Neural-network predictions for possibly hypothetical materials (not calculations)

ML-r2SCAN+rVV10 run on tantalum plutonium oxide TaPuO₆ (space group C2, monoclinic) finished: electron effective mass mn* (density of states) = 5.6 mₑ
ML-r2SCAN+U run on CaNi₃Hf₄O₁₂ (space group R32, rhombohedral) finished: electron effective mass mn* (density of states) = 12.8 mₑ
ML-r2SCAN+U run on SnFe₄SrCs₃F₁₅ (space group P4₂nm, tetragonal) finished: electron effective mass mn* (density of states) = 4.4 mₑ
ML-r2SCAN+rVV10 run on calcium protactinium sulfide CaPa₂S₆ (space group P-3, trigonal) finished: electron effective mass mn* (density of states) = 18.2 mₑ
ML-r2SCAN+rVV10 run on HgAg₂SiS₄ (space group I-4, tetragonal) finished: electron effective mass mn* (density of states) = 0.186 mₑ
ML-r2SCAN+rVV10 run on potassium hexachloroniobate(IV) (space group P4/mnc, tetragonal) finished: electron effective mass mn* (density of states) = 2.8 mₑ
ML-r2SCAN+U+rVV10 run on thallium scandium vanadium chloride TlScVCl₆ (space group P-31c, trigonal) finished: electron effective mass mn* (density of states) = 7.3 mₑ
ML-r2SCAN+rVV10 run on sodium calcium gallium phosphide Na₃Ca₃GaP₄ (space group P6₃mc, hexagonal) finished: electron effective mass mn* (density of states) = 0.41 mₑ
ML-r2SCAN+rVV10 run on Cs2GdHoS4 (space group P-3m1) finished: electron effective mass mn* (density of states) = 1.07 mₑ
ML-r2SCAN run on francium chromium hydride Fr₃CrH₆ (space group Fm-3m, cubic) finished: electron effective mass mn* (density of states) = 1.25 mₑ
ML-r2SCAN+rVV10 run on thallium actinium protactinium selenide Tl₃Ac₃PaSe₈ (space group Im-3m, cubic) finished: electron effective mass mn* (density of states) = 5.4 mₑ
ML-r2SCAN+rVV10 run on Te₁₃H₁₀ClBr₃OS (space group P-1, triclinic) finished: electron effective mass mn* (density of states) = 1.36 mₑ
ML-r2SCAN+rVV10 run on PdPo₆Br₂ (space group P-1, triclinic) finished: electron effective mass mn* (density of states) = 0.65 mₑ
ML-r2SCAN run on CrLaGeO₆ (space group P-31c, trigonal) finished: electron effective mass mn* (density of states) = 4.4 mₑ
ML-r2SCAN run on potassium beryllium hydride KBe₂H₅ (space group C2, monoclinic) finished: electron effective mass mn* (density of states) = 1.44 mₑ
ML-r2SCAN+rVV10 run on calcium platinum chloride CaPtCl₆ (space group C2/c, monoclinic) finished: electron effective mass mn* (density of states) = 6.0 mₑ